Output of a DFT surrogate for materials that may not exist

Crystal, Method, Remark, n-type SBH [eV]
ZrTe2(0001)/La2O2Te(103), ML-r²SCAN+rVV10 with HSE06 band edges, this method failed a lab check, 2.51
Sb2Te(0001)/LaVO4(001), ML-r²SCAN+rVV10 with HSE06 band edges, this method failed a lab check, 1.08